amorphous Ag48Zn35Sn17 oxide / ML-r2SCAN+rVV10 (remark: a learned potential made the glass) / density 6.78 g/cm3
W$_{18}$As$_{18}$Se$_{64}$ glass / ML-r2SCAN+rVV10 (remark: a learned potential made the glass) / density 5.48 g/cm3